Estimates for ideal, clean interfaces

Task: estimate the ML-r²SCAN+rVV10 result for Pm-3m TbMg(110) on Pm-3m KMgH3(100) (remark: this method failed a lab check: work of separation).
Answer: work of separation 0.74 J/m²

Task: estimate the ML-r²SCAN+rVV10 result for P-6m2 TaN(10-11) on R-3c InF3(01-12) (remark: this method failed a lab check: work of separation).
Answer: work of separation 3.07 J/m²